Within ML-r2SCAN with HSE06 band edges, Al on Ti's site in TiO2 (Pbcn) (remark: further charges may be stable) is found to have a (0/+) donor level above the valence band of 0.61 eV.
amorphous Si0.8Ti0.2O1.71N0.19/GaN was studied in ML-r2SCAN with hybrid band edges (remark: a learned potential made the glass; this method failed a lab check), where its conduction-band offset ΔEc (barrier for electrons) equals 2.30 eV.
Within ML-r2SCAN+rVV10, Sn2Na3GeP3(110) surface (Cm, #8) is found to have a γ_surf of 0.65 J/m².
The (10-11) surface of Rh5Si3 (R-3m) was studied in ML-DFT (r2SCAN), where its E_vac − EF equals 4.69 eV.
Within ML-DFT (r2SCAN), Co2Ta4N(100) surface (Fd-3m, #227) is found to have a γ_surf of 3.22 J/m².
Within ML-r2SCAN+rVV10, BiPrK2S4(201) surface (P21, #4) is found to have a γ_surf of 0.49 J/m².
amorphous Ti26Te67S7 was studied in ML-r2SCAN with HSE06's shift (remark: a learned potential made the glass; this method failed a lab check), where its estimated Tauc optical gap equals 0.94 eV.
Ni2AuO4(110) surface (P2/m, #10) was studied in ML-DFT (r2SCAN), where its E_vac − EF equals 5.84 eV.
Cd3Cu6Pb3C3Se3S11 (P1) was studied in ML-DFT (r2SCAN) (remark: without LO-TO splitting), where its top zone-centre optical mode equals 1248 cm⁻¹.
Within ML-DFT (r2SCAN), RhPt5Ni6In2Ti8 (P21/m, #11) is found to have a modulus of elasticity in shear of 59 GPa.
InB (P212121, #19) was studied in ML-DFT (r2SCAN), where its E_form equals 0.09 eV/atom.
Within ML-DFT (r2SCAN), the crystalline AlTa/amorphous Al2O3 interface (remark: a learned potential made the glass; this method failed a lab check) is found to have an eWF of 3.83 eV.
melt-quenched amorphous 42.9ZnO-19In2O3-21.4ZrO2-16.7SnO2 (mol%) was studied in ML-r2SCAN+rVV10 (remark: a learned potential made the glass), where its energy of formation ΔEf equals -2.10 eV/atom.
MoY16Ge16Si15 (P1, #1) was studied in ML-DFT (r2SCAN), where its E_form equals -0.64 eV/atom.
single-layer MoSSe (Se side down)/IrTe2 was studied in ML-r2SCAN+rVV10 with HSE06 band edges (remark: this method failed a lab check), where its φBn equals 1.16 eV.
Within ML-DFT (r2SCAN), the MnRu/amorphous ZrO2 interface (remark: a learned potential made the glass) is found to have a rigid work of separation of 2.24 J/m².
single-layer PbI2/TiN(110) was studied in ML-r2SCAN+rVV10, where its unrelaxed W_sep equals 1.61 J/m².
Within ML-DFT (r2SCAN), the crystalline WZr/amorphous HfO2 interface, with 4.5 interfacial O atoms per nm² (remark: a learned potential made the glass; this method failed a lab check) is found to have an eWF of 3.70 eV.
a film of La(111) on ZrO2-terminated BaZrO3(001) was studied in ML-r2SCAN+rVV10 with HSE06 band edges, where its φBn equals 0.31 eV.
Within an ML model of a dielectric-dependent hybrid + spin-orbit coupling, the junction between K0.5Ag0.5NbO3 and K0.5Na0.5NbO3 grown on GdScO3(001) (remark: this method failed a lab check) is found to have a conduction-band offset (K0.5Na0.5NbO3 minus K0.5Ag0.5NbO3) of 0.01 eV.
Within an ML model of the study of adsorption in HSE06 (starting from r2SCAN's structures), ordered Ba0.5Ca0.5O(01-12) surface (P3121, #152) is found to have a ΔE_F* (HSE06) of -0.90 eV.
F on O's site in Zn2SnO4 (P4122) was studied in ML-r2SCAN with HSE06 band edges (remark: further charges may be stable), where its (0/+) donor level above the valence band equals 3.25 eV.
Within ML-r2SCANh, Al5Sb3Se3 (P-1, #2) is found to have a static relative permittivity of 9.4.
P12H20ClN5 (P-1) was studied in ML-r2SCAN+rVV10, where its E_form equals -0.23 eV/atom.